Approximate values: calculated results with some random noise added.

Density functional theory with approximate r2SCAN meta-GGA puts the segregation energy normalised per defect for a Σ5(210) grain boundary in Cu with F in hole 2 at about -1.0 eV.
Density functional theory with approximate r2SCAN (Ansatz, on a learned potential's structure, mesh ang: 32) puts the segregation energy normalised per defect for the Cu Σ5(100) twist GB containing a vacancy at the expanded site at about -0.97 eV.
In this work, the segregation energy normalised per defect for a Σ13(134) grain boundary in Rh with S in hole 3 at the approximate r2SCAN (Ansatz, on a learned potential's structure, mesh ang: 11.9) level is -2.56 eV.
The predicted segregation energy normalised per defect for a Σ5(210) boundary in Rh with co-segregated B (interstitial position 1) and P (open substitutional position), using approximate r2SCAN meta-GGA, is about -1.00 eV.
The predicted segregation energy normalised per defect for a (21-30) grain boundary in Ru with O in hole 2, using approximate r2SCAN meta-GGA, is about -2.58 eV.
For the segregation energy normalised per defect of a (10-13) GB in Ru modeled in a 2-fold cell with one atom missing at the spacious site and another at the tight site, approximate r2SCAN (Ansatz, relaxing) yields -0.61 eV.
Modelling a Σ11(332) grain boundary in molybdenum with sulfur occupying interstitial position 2 with approximate r2SCAN (Ansatz, on a learned potential's structure, coarse mesh), one finds that the segregation energy normalised per defect is about -2.56 eV.
In the case of a Σ = 3 (111) boundary in molybdenum with the atom at its crowded site removed, the segregation energy normalised per defect from approximate r2SCAN (VASP, on a learned potential's structure, cutoff ev: 450, mesh ang: 32, semicore: True) is -3.1 eV.
The segregation energy normalised per defect for a Σ27(115) CSL boundary in copper with S substituted for the tightly packed Cu atom, according to approximate r2SCAN meta-GGA, is -0.63 eV.
For a Σ5(310) grain boundary in W with Si for its roomy atom, we find the approximate r2SCAN meta-GGA segregation energy normalised per defect to be about -1.52 eV.
If you need the segregation energy normalised per defect for a Σ7(123) grain boundary in Cu with C in hole 2, approximate LDA (VASP, on a learned potential's structure) gives -0.6 eV.
For a Σ13(510) grain boundary in W with B in hole 1 and P for its roomy atom, the segregation energy normalised per defect at the approximate r2SCAN meta-GGA level of theory is -2.41 eV.
The table lists the approximate LDA (Quantum ESPRESSO, on a learned potential's structure) segregation energy normalised per defect for the Cu Σ9(114) GB with S segregated to the spacious substitutional site as -0.31 eV.
Property: segregation energy normalised per defect; system: the O-doped Ru (10-11) GB (substitutional, tight site); approximate HSE06 (VASP, on a learned potential's structure, coarse mesh) value: about -1.22 eV.
Density functional theory with approximate r2SCAN (VASP, on a learned potential's structure, cutoff ev: 450, mesh ang: 32, semicore: True) puts the segregation energy normalised per defect for a Σ27(552) Mo GB with S_i in cavity 1 at about -2.73 eV.
Turning to the C-doped Mo Σ13(320) grain boundary (configuration 2, dopants at both interstitial sites 1 and 2), the approximate HSE06 (Ansatz, on a learned potential's structure, mesh ang: 32) segregation energy normalised per defect amounts to about -2.6 eV.
We consider a (10-13) grain boundary in Ru with S in hole 1, for which the approximate LDA (Quantum ESPRESSO, on a learned potential's structure) segregation energy normalised per defect is -0.77 eV.
Our approximate r2SCAN (Ansatz, on a learned potential's structure, coarse mesh) estimate of the segregation energy normalised per defect for a Σ11(113) GB in Cu with two O interstitials (sites 1 and 2) in a 2× supercell is -0.7 eV.
